Estimates, from a fitted model

Each compound, then its ML-estimated shear modulus [GPa]
BiCoCa2O5 = 41
PbNa2O2 (C2/c, no. 15) = 21
CoMgP2F7 = 25
NiLa2SiO6 = 78
Ni10Au7 = 51
Zr0.92Hf0.08N0.96 = 160
C4Hf5 = 140
Rh3C2 = 79